Estimates for ideal, clean interfaces

Compound & Functional & Remark & Work of separation [J/m²] \\
\hline
Mg(0001)/CaWO4(001) & surrogate r2SCAN+rVV10 & this method failed a lab check: a work of adhesion's change between two substrates & 0.52 \\